A P_Sn center in cadmium tin diphosphide [I-42d] was studied in ML-r2SCAN with HSE06 band edges (remark: further charges may be stable), where its acceptor level (0/-1) above Ev equals 1.36 eV.